Machine-learning estimates, not calculations

| Formula | Functional | Remark | Work per unit area to separate the interface into two free surfaces [J m⁻²] |
|---|---|---|---|
| body-centered tetragonal In(101)/Td-WTe2(001) | estimated r²SCAN+rVV10 | - | 0.48 |
| cubic YZn(110)/cubic ScNiBi(110) | estimated r²SCAN+rVV10 | this method failed a lab check: work of separation | 2.27 |
| MAX-phase Zr2InN(0001)/tetragonal TiSb2(110) | estimated r²SCAN+rVV10 | - | 3.48 |
| P6/mmm TiB2(0001) on P-6m2 NbN(10-10) | estimated r²SCAN+rVV10 | - | 5.25 |